Values estimated by a neural network for materials that may not exist (not simulated directly)

AgSnCrO4 (Imma), for T = 300 K by ML-r²SCAN+U -> mode-heat-capacity-weighted average anharmonic linewidth as a percentage of frequency 1.78
YScSe3 (I-42m), for T = 300 K by ML-DFT (r2SCAN) -> mode-heat-capacity-weighted average anharmonic linewidth as a percentage of frequency 3.00